Properties predicted by machine learning for real and hypothetical materials

| crystal | space group | system | functional | remark | result |
|---|---|---|---|---|---|
| ordered In₀.₅Al₀.₅Sb | P4̄m2 | point defect Si_Sb | an ML model of the study of a defect (r2SCAN+rVV10, against HSE06's band edges) | further charges may be stable | energy of formation of the defect with the Fermi energy at the gap centre, in the growth limit that favours it 0.4 eV |
| Ga₂Al₂As₂O₉ | Pbam | point defect Ta_As | ML-r2SCAN with HSE06 band edges | further charges may be stable | charge-state transition level (1-/0) referenced to the VBM 4.2 eV |
| Li13Ca2GaCo3H19Au | P4/nmm | - | ML-DFT-r2SCAN | - | estimated energy gap 0.0 eV |
| AuScOSe | P2221 | - | ML-DFT-r2SCAN | - | estimated energy gap 1.7 eV |